Rough figures, taken from calculations and perturbed at random

Compound; Space group; Case; Theory; Remark; Result
bixbyite In2O3; -; Sn on In's site next to W on In's site; approximate HSE06; -; ε(+4/+3) above the valence band maximum 1.98 eV
crystalline InGaZnO4, with Ga and Zn ordered in rows; -; N on O's site next to a vacancy of Zn; approximate HSE06; "the host may rearrange around N_O–v_Zn(0); N_O–v_Zn can rearrange into a lower defect; the host may rearrange around v_Zn(0)"; binding energy, neutral complex from neutral partners 1.94 eV
monoclinic HfO2; -; W interstitial carrying total charge +2; approximate r2SCAN; "The program warned of excitonic_instability at the lowest form or on the highest hop, so an electronic state may not be the lowest; At the highest saddle the closed shell isn't the lowest electronic state; If the spin changes on the way, to 2 unpaired electrons, the barrier in r2SCAN could be as low as 2.65 eV; If the spin changes on the way, to 2 unpaired electrons, the barrier in HSE06 could be as low as 2.78 eV"; long-range migration barrier (along [1 0 1]) 3.22 eV
beta-Ga2O3; C2/m; Fe atom occupying a Ga site paired with an In atom occupying a Ga site; approximate HSE06; -; 0/-1 ionization level above the VBM 3.33 eV
wurtzite AlN; P63mc; C_N-Y_Al pair; approximate HSE06; -; complex binding energy, C_N(0) + Y_Al(0) → C_N–Y_Al(0) 0.47 eV
zinc-blende GaSb; -; Te on the Sb site beside Ga replacing a Sb atom; approximate HSE06; -; binding energy evaluated at the conduction band's bottom 0.77 eV
α-Al2O3; R-3c; Ca at a site normally held by Al directly beside the C-on-O substitution; approximate HSE06; the host may rearrange around C_O–Ca_Al(+2); E(+2/+1) − E_VBM 2.87 eV
wurtzite GaN; -; extra, interstitial F atom paired with a H interstitial; approximate HSE06; "F_i–H_i can rearrange into a lower defect; F_i can rearrange into a lower defect"; binding energy for F_i(0) + H_i(+1) → F_i–H_i(+1) 0.33 eV
cubic diamond (C); -; nearest-neighbor pair of the C vacancy and Mg in place of one C atom; approximate HSE06; "Mg_C–v_C(-3) may not be converged; Mg_C–v_C(-4) may not be converged"; energy of the -3/-4 transition above the valence band top 5.11 eV
LaAlO3; R-3c; F hopping via vacancies, rhombohedral, on O's site, paired with a vacancy of O, charge +3; approximate r2SCAN; The guest and the vacancy have formal charges of one sign, so they may repel, and be kept together only by the definition; migration energy (in all three dimensions) 0.52 eV
rutile SnO2; -; N on the O sublattice directly beside F occupying one O site; approximate HSE06; "F_O–N_O(+6) can rearrange into a lower defect; F_O–N_O(+6) may not be converged; the host may rearrange around F_O–N_O(+6); N_O(+5) can rearrange into a lower defect; N_O(+5) may not be converged; the host may rearrange around N_O(+5)"; association energy for F_O(+1) + N_O(+5) → F_O–N_O(+6) -1.34 eV
silicon; -; Pt substituting for Si paired with an extra, interstitial F atom; approximate HSE06; at or just beyond a band edge in HSE06; E(-1/-2) − E_VBM 0.95 eV